# Approximate values from a learned model for materials that may not exist

* RbVO₂(SeO₄)·3H₂O in P2₁: ML-r2SCAN electron effective mass 6.7 mₑ
* GaLa₂P₃ in C2/c: ML-r2SCAN electron effective mass 0.49 mₑ
* I₈K₆Sr in Fm3̄m: ML-r²SCAN+rVV10 electron effective mass 0.37 mₑ
* C₁₆H₁₃Lu₃Po in Pca2₁: ML-r²SCAN+rVV10 electron effective mass 1.97 mₑ